## CoSi2 on GaAs (110)
ML-r²SCAN results
interfacial energy γ: 1.52 J/m²

## Ni3AlO6 [R3], O vacancy
ML-r2SCAN with HSE06 band edges results
remark: further charges may be stable
(+1/0) CTL above the VBM: 1.12 eV